Machine-learning estimates for real and hypothetical materials.

Q: What does ML-DFT (r2SCAN) give for the bismuth rhodium arsenide Bi2Rh4As3 in C2/m?
A: The root mean square (RMS) electron velocity on the Fermi surface is 4.19 ×10⁵ m/s.